Estimates, from a fitted model

For each compound: ML-estimated shear modulus [GPa]; ML-estimated volume per atom [Å³]; ML-estimated melting point [kelvins]; ML-estimated θ_D [K]
Ca₂.₉₉Mg₀.₀₁Fe₁.₉₉Al₀.₀₁Si₃O₁₂, 89 11.0 1800 726
MnNbCu₂, 70 13.8 1400 375
ScNb3GaCo3O15, 88 10.7 1700 569
SrFe₂As₀.₇₈P₁.₂₂, 50 17.5 1600 343
Si₂AsAu₂, 35.1 18.6 940 232
Mg₃Ni₃S₄Br₂O₂₁, 36.3 12.6 1200 436
Ir₀.₉₆Pd₀.₀₄, 197 14.2 2600 400
KCuH3, 14.8 13.1 640 323